# Predictions of a model fitted to DFT for known or invented materials (not first-principles results)

At the ML-HSE06+D3 level, monoclinic Rb4WS5 in Pm, No. 6 shows an estimated fundamental gap including spin–orbit effects of 2.15 eV.
At the ML-DFT (r2SCAN) level, tetragonal GeHf6N3 in P4/mmm, No. 123 shows a mean atomic volume of 15.1 Å^3/atom.
At the ML-DFT (r2SCAN) level, monoclinic Li2TiOS2 in P2_1/c, No. 14 shows a mass-specific isochoric heat capacity at 298 K of 0.875 J/g·K.
At the ML-DFT (r2SCAN) level, the (112) surface of LaSc2B2C in I4/mmm shows a directionally averaged tensile surface stress of 1.15 N/m.